Surrogate-model predictions

ML-predicted r2SCAN+rVV10 run on TaB(010) on bcc W(110) finished: work of separation = 6.38 J m⁻²
ML-predicted r2SCAN+rVV10 run on NbSb2(10-1) on Al(100) finished: work of separation = 1.12 J m⁻²
ML-predicted r2SCAN+rVV10 run on Al(111) on V2C(010) finished: work of separation = 3.51 J m⁻²
ML-predicted r2SCAN+rVV10 run on Cs2O(0001) on LiI(111) finished: work of separation = 0.3 J m⁻²